Output of a DFT surrogate for possibly hypothetical materials (not calculations)

- Ag2Br5Na3 (I4/mmm): ML-r2SCAN+rVV10 atomic volume 24.9 A^3/atom
- Nb2NiRuSn2 (I-42d): ML-r2SCAN meta-GGA atomic volume 18.8 A^3/atom
- Sr2Cu2C3 (P-3m1): ML-r2SCAN meta-GGA atomic volume 18.2 A^3/atom
- Sr2Ba (I4/mmm): ML-r2SCAN meta-GGA atomic volume 51.6 A^3/atom
- Cs2Al2O(VO4)2 (P4/mcc): ML-r2SCAN meta-GGA atomic volume 18.5 A^3/atom
- ScSeZr3 (Pm-3m): ML-r2SCAN+rVV10 atomic volume 21.6 A^3/atom
- Cs2O6SrTe2 (R-3m): ML-r2SCAN meta-GGA atomic volume 22.4 A^3/atom
- As8Te8Y7Zr (I4/mmm): ML-r2SCAN+rVV10 atomic volume 25.2 A^3/atom